SrxPb1−xSnO3 (x = 0.5)/YInO3, coherently strained to (001)-oriented Sr0.5Pb0.5Hf0.75Ti0.25O3; an ML model of a dielectric-dependent hybrid with spin–orbit coupling (remark: this method failed a lab check); VBO (Sr0.5Pb0.5SnO3 relative to YInO3) 0.3 eV
LaScO3/SrHfxSn1−xO3 (x = 0.5), coherently strained to (001)-oriented CaZrO3; an ML model of a dielectric-dependent hybrid with spin–orbit coupling (remark: this method failed a lab check); VBO (LaScO3 relative to SrHf0.5Sn0.5O3) 0.7 eV